This document contains no calculations or measurements, only machine-learned estimates of what each named method would give. Some random noise has been added.

The best-site segregation energy for the Sc3Si5/SiGe(110) heterointerface hosting a single Ag interstitial (remark: an idealized interface), according to surrogate r2SCAN meta-GGA, is -2.3 eV.
At the surrogate r2SCAN meta-GGA level, the interface segregation energy (lowest-energy interface site minus semiconductor bulk site) for Ga occupying one Si site located at the Si(001)/YNi (relaxed from COD 2106095) boundary (remark: an idealized interface) is -1.5 eV.
The entry for Pt5Ga3 (relaxed from COD 1523253) on Si(001) with an extra Cl atom between lattice sites at the interface (remark: an idealized interface) records the surrogate r2SCAN meta-GGA segregation energy (negative when the best interface site is more stable than a site inside the semiconductor) as -3.4 eV.
Result for a substitutional Ga atom at the junction of Zr5Si3 and Si(111) (remark: an idealized interface), surrogate r2SCAN meta-GGA level, segregation energy: about -0.5 eV.
Our surrogate r2SCAN meta-GGA estimate of the interfacial segregation energy (energy at the preferred interface site, taking the semiconductor interior as zero) for an interstitial Cr atom at the YRh (relaxed from COD 2310893)/Si(001) interface (remark: an idealized interface) is -1.8 eV.
We consider an extra Ti atom between lattice sites at the interface of SiGe(001) with an overlayer of Mo2C (remark: an idealized interface), for which the surrogate r2SCAN meta-GGA segregation energy (negative when the best interface site is more stable than a site inside the semiconductor) is about -3.0 eV.
Q: What is the surrogate r2SCAN meta-GGA segregation energy per atom (most stable interface position minus a position inside the semiconductor) for an extra Ti atom between lattice sites placed at the YB2-on-Ge(001) interface (remark: an idealized interface)? A: -2.55 eV.
Surrogate r2SCAN meta-GGA segregation energy (negative when the best interface site is more stable than a site inside the semiconductor) for Ru at an interstitial site sitting between the Sr5Si3 (relaxed from COD 8101453) film and the SiGe(001) surface (remark: an idealized interface): -1.16 eV.
Surrogate r2SCAN meta-GGA puts the dopant segregation energy (best interface site relative to the semiconductor interior, negative if the interface is preferred) for an interface between Sc5Si3 (Mn5Si3 type) and Si(111) containing the Fe interstitial (remark: an idealized interface) at about -3.0 eV.
The best-site segregation energy (interface minus semiconductor interior) obtained with surrogate r2SCAN meta-GGA for the B_Ge substitutional defect at the Ge(110) face beneath a layer of Tl (hcp) (remark: an idealized interface) is -0.3 eV.
The dopant segregation energy that surrogate r2SCAN meta-GGA assigns to Zn occupying one Si site at the buried interface of Zn0.7Zr0.3O1.3-covered Si(001) (remark: an idealized interface; a learned potential made the glass) is about -0.1 eV.
Question: For a single Fe interstitial at the buried interface of CaAl2 (relaxed from COD 1010450)-covered Si(001) (remark: an idealized interface), what is the best-site segregation energy in surrogate r2SCAN meta-GGA? Answer: -1.73 eV.
For Ga on a host lattice site at the buried interface of ZrNi3 (relaxed from COD 1523228)-covered Si(001) (remark: an idealized interface), the surrogate r2SCAN meta-GGA best-site segregation energy is about -0.9 eV.
The interface segregation energy (referenced to the dopant inside the semiconductor, negative if the best interface site attracts it) that surrogate r2SCAN meta-GGA assigns to the Mn_i defect at the junction of CuAl (relaxed from COD 9017528) and Si(111) (remark: an idealized interface) is -2.52 eV.
